Machine-learning estimates, not calculations

formula & space group & case & theory & migration barrier [eV] \\
\hline
O3 Y2 & Ia$\bar{3}$ & $\mathrm{Hf_{i}}$ migration, bixbyite, q=+4 & ML-predicted HSE06 & 1.97 \\